Properties predicted by machine learning for known or invented materials (not simulated directly)

ML-r2SCAN+rVV10 gives P4/mmm NbIr(101) on C2/m MnPS3(001) (remark: this method failed a lab check) a separation work of 1.83 J/m^2.
ML-r2SCAN with HSE06 band edges gives N_O in BaTe2O6 (Cmcm) (remark: further charges may be stable) a (0/1−) defect level above the top of the valence band of 1.42 eV.